Estimates for ideal, clean interfaces

Crystal, Functional, Work of separation W_sep [J/m²]
GeTe(100) (Fm-3m) on a Na2PtO2(001) (Immm) substrate, ML-estimated r2SCAN+rVV10, 0.39